ML-DFT-r2SCAN gives HfRu15Cu14H16 (P4) a formation enthalpy of 0.03 eV atom⁻¹.

ML-DFT-r2SCAN gives InSb3F18 (P-3c1) an incompressibility of 17.5 GPa.